Machine-learning estimates, not calculations

trigonal TiSe2(0001) covered by hexagonal TaS2(0001) by estimated r²SCAN+rVV10 => work of separation 0.32 J/m²
P-3m1 Sb2Te(0001) on P63/mcm Ti5Si3(10-11) by estimated r²SCAN+rVV10 => work of separation 2.28 J/m²
Ni(111)–wurtzite-type ZnO(11−20) interface by estimated r²SCAN+rVV10 (remark: this method failed a lab check: a work of adhesion's change between two substrates) => work of separation 1.78 J/m²
R-3 CaSnO3(01-12) on P63/mmc WSe2(0001) by estimated r²SCAN+rVV10 => work of separation 0.42 J/m²
tetragonal LaOF(001) covered by fcc Cu(100) by estimated r²SCAN+rVV10 (remark: this method failed a lab check: work of separation) => work of separation 0.76 J/m²
fcc Au(100) covered by tetragonal MnPd(101) by estimated r²SCAN+rVV10 => work of separation 2.86 J/m²
cubic Nb3Pt(111) covered by cubic LaMg2(111) by estimated r²SCAN+rVV10 => work of separation 2.96 J/m²
cubic MgSe(100) covered by tetragonal Pd4Se(100) by estimated r²SCAN+rVV10 (remark: this method failed a lab check: work of separation) => work of separation 1.62 J/m²
I4/mmm Cs2HgO2(110) on R-3m CdCN2(11-20) by estimated r²SCAN+rVV10 => work of separation 0.72 J/m²
P6422 TaSi2(10-10) on I-42d ZnSnAs2(110) by estimated r²SCAN+rVV10 (remark: this method failed a lab check: work of separation) => work of separation 1.81 J/m²
monoclinic ZrS3(001) covered by 1T-PdTe2(0001) by estimated r²SCAN+rVV10 (remark: this method failed a lab check: work of separation) => work of separation 0.32 J/m²
Ni(111)–Ti-terminated 211 MAX-type Ti2GaC(0001) interface by estimated r²SCAN+rVV10 (remark: this method has passed no lab check, and failed one on pairs that react) => work of separation 5.37 J/m²
tetragonal HfH2(101) covered by orthorhombic Pd3S(001) by estimated r²SCAN+rVV10 => work of separation 2.59 J/m²
hexagonal HfB2(11-20) covered by orthorhombic PdGe(101) by estimated r²SCAN+rVV10 => work of separation 3.2 J/m²
tetragonal ZnCN2(110) covered by fcc Rh(111) by estimated r²SCAN+rVV10 (remark: this method failed a lab check: work of separation) => work of separation 1.15 J/m²
Pn-3m Ag2O(110) on F-43m BAs(110) by estimated r²SCAN+rVV10 => work of separation 1.98 J/m²
CsCl-type YbIn(111) covered by trigonal Ti3O(10-10) by estimated r²SCAN+rVV10 => work of separation 2.61 J/m²
SiO2(100) (I-42d) covered by cubic RuSi(100) by estimated r²SCAN+rVV10 => work of separation 2.11 J/m²
rock-salt ErAs(100) covered by fcc Pt(110) by estimated r²SCAN+rVV10 => work of separation 3.38 J/m²
monoclinic AlNbO4(20-1) covered by cubic Si(110) by estimated r²SCAN+rVV10 => work of separation 0.77 J/m²
Fm-3m Ir(111) on Cmcm FeAl6(001) by estimated r²SCAN+rVV10 => work of separation 5.22 J/m²
Zr(0001) on TiN(110) (rock salt structure) by estimated r²SCAN+rVV10 (remark: this method has passed no lab check, and failed one on pairs that react) => work of separation 4.22 J/m²
tetragonal Nb3Si(100) covered by β-W(100) by estimated r²SCAN+rVV10 => work of separation 5.82 J/m²
I41/a CaZnF4(101) on Fm-3m CaF2(111) by estimated r²SCAN+rVV10 => work of separation 0.74 J/m²